Machine-learning estimates, not calculations

When Al at a site normally held by C directly beside one Cu atom in an interstitial position in 3C-SiC (F-43m) is calculated with ML-HSE06, the neutral-state association energy is 2.03 eV.
When the V_Si defect with Al on the Si sublattice as its nearest neighbour in diamond cubic Si (Fd-3m) is calculated with estimated HSE06 (remark: shallow levels aren't counted), the ε(-1/-2) above the valence band maximum is 1.08 eV.
We ran surrogate HSE06 on Ta on W's site next to Zr on W's site in 2H-WS2 and found that its binding energy (Fermi level at the valence band's top) is -0.05 eV.
We ran estimated HSE06 on the 1NN complex of one F atom in place of a host O atom with the Ga_Y substitutional defect in bixbyite Y2O3 and found that its charge-conserving binding energy for F_O(0) + Ga_Y(-2) → F_O–Ga_Y(-2) is 0.65 eV.
We ran ML-predicted HSE06 on the Hf_Zr-Si_O pair in monoclinic ZrO2 and found that its energy lowering upon pairing, Hf_Zr(0) + Si_O(-1) → Hf_Zr–Si_O(-1) is 0.03 eV.
We ran ML-HSE06 on a Li_i interstitial beside Be replacing a B atom in hexagonal BN and found that its binding energy (positive if they attract) (Fermi level at the valence band's top) is 0.98 eV.
When N in place of one O atom paired with Na in place of one Hf atom in monoclinic HfO2 (P21/c) is calculated with ML-predicted HSE06, the binding energy (positive if they attract) (N_O(-1) + Na_Hf(-3) → N_O–Na_Hf(-4)) is -1.07 eV.
We ran ML-HSE06 on the nearest-neighbour pair of O on the N sublattice and a single Li interstitial in wurtzite AlN and found that its complex binding energy, O_N(-1) + Li_i(+1) → O_N–Li_i(0) is 1.38 eV.
We ran ML-HSE06 on substitutional Zr on the In sublattice beside substitutional Sn on the In sublattice in zinc-blende InP and found that its charge-neutral pair binding energy is -0.28 eV.
We ran surrogate HSE06 on a single Br atom replacing O next to a single As atom replacing Al in alpha-Al2O3 (R-3c) (remark: shallow levels aren't counted) and found that its energy of the -1/-2 transition below the conduction band bottom is 0.71 eV.
We ran ML-predicted HSE06 on the first-neighbour pair formed by Be on the Ga sublattice and the In-on-Ga substitution in ZB GaAs and found that its binding energy for E_F pinned at mid-gap is 0.02 eV.
We ran ML-predicted HSE06 on Nb on Be's site next to Zn on Be's site in wurtzite BeO and found that its binding energy for Nb_Be(-1) + Zn_Be(-1) → Nb_Be–Zn_Be(-2) is 1.16 eV.
We ran surrogate HSE06 on Sc in place of one Hf atom next to a vacancy on the Zr site in Hf0.5Zr0.5O2 in hafnia's polar orthorhombic form, with Hf and Zr in alternate (001) planes and found that its pair binding energy for a Fermi level at the host's own trapped hole's level is 0.59 eV.
When the first-neighbour pair formed by substitutional Sb on the Ge site and the Ca-on-Ge substitution in germanium is calculated with estimated HSE06 (remark: shallow levels aren't counted), the +1/-1 level, VBM-referenced is 0.12 eV.
We ran ML-r2SCAN on interstitial Sn [0] in bixbyite In2O3 and found that its migration energy is 1.26 eV.
When substitutional Si on the La sublattice paired with a H_i interstitial in hexagonal La2O3 is calculated with ML-estimated HSE06 (remark: shallow levels aren't counted), the ε(+2/0) − E_V is 3.14 eV.
We ran ML-predicted HSE06 on the F_As-Li_i complex in zinc-blende AlAs and found that its neutral complex dissociation energy is 1.23 eV.
We ran ML-predicted HSE06 on F on O's site next to interstitial N in wurtzite ZnO (P63mc) (remark: shallow levels aren't counted) and found that its +2/+1 charge-state transition energy above the VBM is 0.36 eV.
We ran surrogate HSE06 on a complex of Li on the In sublattice and the La_Ga substitutional defect at nearest-neighbour separation in crystalline InGaZnO4, with Ga and Zn ordered in rows and found that its binding energy for E_F pinned at the conduction band's bottom is 0.3 eV.
When Ag on Cd's site next to Al on Cd's site in zinc-blende CdTe is calculated with surrogate HSE06, the binding energy for all-neutral constituents is 1.69 eV.
We ran estimated HSE06 on the N_O-Sc_Al pair in rhombohedral LaAlO3 (R-3c) and found that its pair binding energy at total charge +3 is 0.13 eV.
When the As_S-P_S complex in 2H-MoS2 (P63/mmc) is calculated with surrogate HSE06, the binding energy (positive if they attract) (As_S(0) + P_S(-1) + h⁺ → As_S–P_S(0)) is 0.43 eV.
When the 1NN complex of the Y_Ti substitutional defect with Be at a site normally held by Ti in anatase TiO2 is calculated with estimated HSE06, the binding energy (positive if they attract) (between neutral defects) is 1.13 eV.
We ran surrogate HSE06 on a Re_Ga substitution beside B at a Ga site in wurtzite GaN and found that its pair binding energy at total charge 0 is 0.26 eV.